{"compound": "CaCuV(PO4)3", "space_group": "R3c", "method": "ML-r2SCAN meta-GGA", "effective hole mass parallel to the ab plane [m_0]": 4}
{"compound": "Ba4Mg4Sn3PPb", "space_group": "Pmma", "method": "ML-r2SCAN meta-GGA", "wavelength of the reflectance dip [nm]": 512}
{"compound": "YHg", "space_group": "Pm-3m", "method": "ML-r2SCAN meta-GGA", "−Re(ε)/Im(ε) at a wavelength of 633 nm": 0.0}
{"compound": "CaMo2(P2O7)2", "space_group": "C2/c", "system": "at 300 K", "method": "ML-r²SCAN+U", "four-phonon share of heat-carrying phonon scattering in per cent": 28}
{"compound": "Tb2HoIn3S3O6", "space_group": "P3c1", "system": "at 300 K", "method": "ML-r2SCAN meta-GGA", "lattice thermal conductivity κL for 100 nm grains [W m-1 K-1]": 5}
{"compound": "Ga5Si3", "space_group": "P-3", "method": "ML-r2SCAN meta-GGA", "L* (CIELAB colour)": 85}
{"compound": "Ca2Au2Sb", "space_group": "P4/mbm", "method": "ML-r²SCAN+rVV10", "minimum plasma frequency [eV]": 3.8}
{"compound": "Rb2PtGe3O9", "space_group": "P63/m", "method": "ML-r2SCAN meta-GGA", "electron effective mass in the ab plane [m_0]": 2.6}